magnesium telluride MgTe (#216), substitutional Ge impurity at the Mg site by an ML model of the study of a defect (r2SCAN+rVV10, against HSE06's band edges) (remark: further charges may be stable) → E_form (mid-gap Fermi level, growth conditions favoring the defect) 1.3 eV
bismuth tin oxide Bi12SnO20 (#197), substitutional Sb impurity at the Sn site by an ML model of the study of a defect (r2SCAN, against HSE06's band edges) (remark: further charges may be stable) → E_form (mid-gap Fermi level, growth conditions favoring the defect) -0.9 eV
F3 Nb1 O1 (#63), Ar at an interstitial site, in the growth that favours it most by ML-r2SCAN+rVV10 with HSE06 band edges (remark: further charges may be stable) → midgap formation energy 0.5 eV
Co2 Ge3 S3 (#148), substitutional Se impurity at the S site, in the growth that favours it most by ML-r2SCAN with HSE06 band edges (remark: further charges may be stable) → midgap formation energy 0.0 eV
potassium bismuth tungsten oxide KBiW2O8 (#15), substitutional Si impurity at the Bi site, in the growth that favours it most by ML-r2SCAN with HSE06 band edges (remark: further charges may be stable) → midgap formation energy 1.6 eV
Cd1 Cu2 Ge1 Se2 Te2 (#5), substitutional F impurity at the Se site, in the growth that favours it most by ML-r2SCAN+rVV10 with HSE06 band edges (remark: further charges may be stable) → midgap formation energy 1.5 eV
B1 Sb1 (#186), B-on-Sb antisite, in the growth that favours it most by ML-r2SCAN+rVV10 with HSE06 band edges (remark: further charges may be stable) → midgap formation energy 2.1 eV
magnesium telluride MgTe2 (#205), substitutional Sb impurity at the Te site, in the growth that favours it most by ML-r2SCAN+rVV10 with HSE06 band edges (remark: further charges may be stable) → midgap formation energy 1.3 eV
ordered Cd0.75Zn0.25S (#215), substitutional Ni impurity at the Cd site, in the growth that favours it most by ML-r2SCAN with HSE06 band edges (remark: further charges may be stable) → midgap formation energy 0.6 eV
LiPrO2 (P21/c), F on O's site, in the growth that favours it most by ML-r2SCAN with HSE06 band edges (remark: further charges may be stable) → midgap formation energy -1.0 eV
MgZrN2 (I41/amd), interstitial H, in the growth that favours it most by ML-r2SCAN with HSE06 band edges (remark: further charges may be stable) → midgap formation energy 0.7 eV
ZnF2 (P42/mnm), interstitial H, in the growth that favours it most by ML-r2SCAN with HSE06 band edges (remark: further charges may be stable) → midgap formation energy 0.6 eV
magnesium zinc oxide MgZn2O3 (#44), substitutional Ni impurity at the Zn site, in the growth that favours it most by ML-r2SCAN with HSE06 band edges (remark: further charges may be stable) → midgap formation energy 0.6 eV
Ge1 O2 (#164), substitutional Mo impurity at the Ge site by an ML model of the study of a defect (r2SCAN+rVV10, against HSE06's band edges, with one trapped carrier's self-interaction removed) (remark: further charges may be stable) → E_form (mid-gap Fermi level, growth conditions favoring the defect) 0.7 eV
C1 Si1 (#216), Pd at an interstitial site by an ML model of the study of a defect (r2SCAN, against HSE06's band edges) (remark: further charges may be stable) → E_form (mid-gap Fermi level, growth conditions favoring the defect) 7.8 eV
shandite-type Co3InSnS2, substitutional P impurity at the S site, in the growth that favours it most by ML-r2SCAN with HSE06 band edges (remark: further charges may be stable) → midgap formation energy 0.8 eV